Machine-learning estimates for real and hypothetical materials (not calculations)

ML-DFT-r2SCAN run on Pd5Ga4TiLaBa3 (R-3m), (01-12)-oriented surface finished: adsorption energy of H by r2SCAN = -0.61 eV
ML-RPBE run on CaNiZn (P-62m), (11-21) surface finished: adsorption energy of H by RPBE = -0.50 eV
an ML model of the study of adsorption in HSE06+D4 (starting from r²SCAN+rVV10's structures) run on Ca5Si2Sb (P21/m), (10-2) surface finished: adsorption energy of CO by HSE06+D4 = -1.43 eV
ML-RPBE run on PdCo4Zr (F-43m), (100)-oriented surface finished: adsorption energy of H by RPBE = -0.50 eV